NiAl(110) coating on rutile-type SiO2(110) | ML-r2SCAN+rVV10 with HSE06 band edges | n-SBH: 3.43 eV
V(110) coating on Mg-terminated KMgF3(001) | ML-r2SCAN+rVV10 with HSE06 band edges | n-SBH: 3.47 eV
Al3Sc(111) coating on SrF2(111) | ML-r2SCAN+rVV10 with HSE06 band edges | n-SBH: 2.60 eV
Rh(001) coating on LaAlO3(10−14) | ML-r2SCAN+rVV10 with HSE06 band edges | n-SBH: 2.05 eV
Pd(111) coating on LaPO4(001) | ML-r2SCAN+rVV10 with HSE06 band edges | n-SBH: 3.96 eV
In(101) on YAlO3(001) (orthorhombic perovskite structure) | ML-r2SCAN+rVV10 with HSE06 band edges | n-SBH: 3.24 eV
Pb(111) coating on YVO4(100) | ML-r2SCAN+rVV10 with HSE06 band edges | n-SBH: 0.26 eV
V(110) coating on CdF2(111) | ML-r2SCAN+rVV10 with HSE06 band edges | n-SBH: 0.17 eV